Approximate values: calculated results with some random noise added.

With the approximate HSE06 functional, the metastable ε(0/+) − Ev for a zirconium–oxygen divacancy in zircon-type ZrSiO4 works out to 0.8 eV.
The approximate r2SCAN prediction for the metastable ε(−/0) − Ev of hydrogen in an interstitial position neighboring a strontium-for-hafnium substitution in HfZrO4 (#7, modeled as an ordered alloy) is 0.5 eV.
For a titanium–oxygen divacancy in rutile TiO2 (#136) (remark: sensitive to the host's soft mode; the host may rearrange around v_O–v_Ti(0)), the metastable ε(−/0) − Ev at the approximate HSE06 level of theory is about 0.9 eV.
If you need the metastable ε(2+/3+) − Ev for a nitrogen-for-oxygen substitution neighboring a carbon-for-oxygen substitution in β-Ga2O3 (#12), approximate r2SCAN gives about 1.2 eV.
Note that the approximate r2SCAN metastable ε(−/0) − Ev for fluorine in an interstitial position neighboring a phosphorus-for-nitrogen substitution in GaN is about 0.8 eV.
The metastable ε(2+/3+) − Ev for a carbon-for-oxygen substitution in monoclinic ZrO2 (#14), according to approximate r2SCAN, is about 2.4 eV.
Entry for oxygen in an interstitial position neighboring a boron-for-carbon substitution in 4H-SiC (#186): approximate r2SCAN metastable ε(−/0) − Ev = about 1.6 eV.
